These calculated values have been blurred a little, so none is exact

According to approximate HSE06, Al on Zr's site next to Ca on Zr's site in monoclinic ZrO2 (remark: the host may rearrange around Al_Zr–Ca_Zr(0); the host may rearrange around Al_Zr–Ca_Zr(-1)) has a ε(0/-1) above the valence band maximum of 1.27 eV. According to approximate HSE06, a complex of a single Ti atom replacing Al and Zn occupying one Al site at nearest-neighbour separation in α-Al2O3 has a location of ε(+2/+1) above the valence band edge of -0.13 eV. At the approximate HSE06 level, one Ge atom in place of a host Si atom adjacent to the Mg_Si substitutional defect in α-quartz SiO2 shows a -1/-2 level relative to the VBM of 3.4 eV. According to approximate HSE06, B on Si's site next to interstitial Mn in diamond cubic Si [Fd-3m] (remark: at or just beyond a band edge in HSE06) has a thermodynamic 0/-1 level above the valence band of 1.25 eV. According to approximate HSE06, N on O's site in MgO [Fm-3m] (remark: N_O(+4) may not be converged) has a +4/+3 ionization level above the VBM of 0.1 eV. According to approximate HSE06, the nearest-neighbour configuration of the Ag_Zn substitutional defect and Na occupying one Zn site in zinc-blende ZnS [F-43m] has a thermodynamic -1/-2 level above the valence band of 1.27 eV. According to approximate HSE06, the nearest-neighbour pair of an interstitial Cu atom and a single In atom replacing Hf in monoclinic HfO2 [P21/c] (remark: the host may rearrange around In_Hf–Cu_i(-2)) has a 0/-2 charge-state transition energy above the VBM of 5.34 eV. According to approximate HSE06, molybdenum on the gallium site in monoclinic Ga2O3 has a +2/+1 thermodynamic level (from VBM) of 2.58 eV. According to approximate HSE06, the B_C-V_Si pair in 4H-SiC (remark: B_C–v_Si(-2) can rearrange into a lower defect; B_C–v_Si can rearrange into a lower defect) has a transition level above valence band (-2/-3) of 2.44 eV. According to approximate HSE06, the Si_La-H_i pair in hexagonal La2O3 has a thermodynamic 0/-2 level above the valence band of 5 eV. According to approximate HSE06, a nearest-neighbor pair of a H_i interstitial and a N atom occupying an O site in bixbyite Y2O3 has a transition level above valence band (+3/0) of 1.12 eV. According to approximate HSE06, N on the Se sublattice paired with the Se monovacancy at nearest-neighbour distance in 2H-WSe2 [P63/mmc] has a transition level above valence band (+1/0) of 0.39 eV. At the approximate HSE06 level, carbon at an oxygen site in HfZrO4 [Pc] (an ordered alloy) (remark: the host may rearrange around C_O(+4)) shows an energy of the +4/+3 transition above the valence band top of 3.18 eV. According to approximate HSE06, the Ge_In-F_i complex in bixbyite In2O3 [Ia-3] (remark: Ge_In–F_i can rearrange into a lower defect) has a ε(+1/0) − E_V of 0.44 eV. According to approximate HSE06, the La-on-Ca substitution next to a vacancy on the F sublattice in fluorite CaF2 has a +1/0 level relative to the VBM of 7.18 eV. According to approximate HSE06, a nearest-neighbor pair of a N_i interstitial and C substituting for Ga in wurtzite GaN [P63mc] has a transition level above valence band (+1/0) of 1.01 eV.